Approximate values from a learned model for known or invented materials (not simulated directly):

[ML-evGW0] As4 O3 S1 Se2 (Fddd): estimated bandgap energy = 1.97 eV
[ML-HSE] Ag2 Cs1 In2 O4 (P-3m1): estimated bandgap energy = 0.00 eV
[ML-HSE] Ag1 Cu1 Ir1 O6 (P-31c): estimated bandgap energy = 0.00 eV
[ML-HSE] Cl2 Mg2 O2 (P-3m1): estimated bandgap energy = 5.14 eV
[ML-HSE] La5AsS4 (C2/c): estimated bandgap energy = 0.00 eV
[ML-HSE] Sr4GaSi4Te3Pt8 (P21/m): estimated bandgap energy = 0.00 eV
[ML-DD-r2SCANH with spin-orbit coupling] Mg5 O1 S1 Se3 (P2/m): estimated bandgap energy = 3.83 eV
[ML-HSE] Co2 Na1 O10 V3 (P-1): estimated bandgap energy = 3.31 eV
[ML-HSE] TlGaSe2 (thallium gallium diselenide) (C2/c): estimated bandgap energy = 1.81 eV
[ML-HSE] Au1 Eu1 H2 I3 Sr1 (P4mm): estimated bandgap energy = 2.26 eV
[ML-HSE06+D3] Br9 Cs3 Er2 (R-3c) (remark: 4f levels left out): estimated bandgap energy = 5.31 eV
[ML-HSE] Au1 Bi1 F11 Ga1 Si1 Sr1 (P-1): estimated bandgap energy = 3.32 eV
[ML-HSE] Hf3 Se8 Sn1 (P-3m1): estimated bandgap energy = 0.49 eV
[ML-HSEsol] Pt16 Te31 Y1 (P1): estimated bandgap energy = 0.00 eV
[ML-HSE] Cu1 F8 Li2 Rh1 (Cmmm): estimated bandgap energy = 1.69 eV
[ML-HSE] Bi1 La3 O1 (Pm-3m): estimated bandgap energy = 0.00 eV
[ML-HSE] Li2 Nb1 S4 V1 (Pmma): estimated bandgap energy = 1.26 eV
[ML-HSE] Ag1 C4 Fe1 Lu1 O12 Rb1 (P-1): estimated bandgap energy = 3.04 eV
[ML-DD-r2SCANH with spin-orbit coupling] CaZnGaSbN4 (Pc): estimated bandgap energy = 2.68 eV
[ML-HSE] Hg1 Pb1 S7 Sn1 W2 (P2): estimated bandgap energy = 1.58 eV
[ML-HSE] Cs1 F6 Hg1 K1 (P3m1): estimated bandgap energy = 2.24 eV
[ML-HSE] K1 La1 O6 Sr1 W1 (P21): estimated bandgap energy = 4.67 eV
[ML-DD-RSH-CAM] B3 Be1 Li1 O6 (C2/m): estimated bandgap energy = 10.56 eV
[ML-HSE] Al1 Ir3 Li1 Sn2 Ta3 (Imm2): estimated bandgap energy = 1.39 eV